- Rb2LiAlF6 (space group R-3m): ML-r²SCAN (remark: without LO-TO splitting) highest zone-center phonon frequency 616 cm-1
- Cd3ZnCl8 (space group R-3m): ML-r2SCAN+rVV10 (remark: without LO-TO splitting) highest zone-center phonon frequency 270 cm-1
- MgZnTeSe (space group P3m1): ML-r²SCAN (remark: without LO-TO splitting) highest zone-center phonon frequency 277 cm-1
- Fe2(HSbO3)F2 (space group P312): ML-r2SCAN+U (remark: without LO-TO splitting) highest zone-center phonon frequency 2485 cm-1
- Co2IrSe4 (space group P4122): ML-r²SCAN (remark: without LO-TO splitting) highest zone-center phonon frequency 268 cm-1
- K2CO3 (space group P21/c): ML-r²SCAN (remark: without LO-TO splitting) highest zone-center phonon frequency 1472 cm-1
- NaI (space group P42/ncm): ML-r2SCAN+rVV10 (remark: without LO-TO splitting) highest zone-center phonon frequency 156 cm-1
- NaAsSe2 (space group Pc): ML-r2SCAN+rVV10 (remark: without LO-TO splitting) highest zone-center phonon frequency 271 cm-1
- Tl2CdSiTe4 (space group I-42m): ML-r2SCAN+rVV10 (remark: without LO-TO splitting) highest zone-center phonon frequency 338 cm-1
- delafossite-type NdCuO2: ML-r²SCAN (remark: without LO-TO splitting) highest zone-center phonon frequency 681 cm-1
- K3VO4 (space group P-4b2): ML-r²SCAN (remark: without LO-TO splitting) highest zone-center phonon frequency 862 cm-1
- Ba2PtN2 (space group I4/mmm): ML-r²SCAN (remark: without LO-TO splitting) highest zone-center phonon frequency 777 cm-1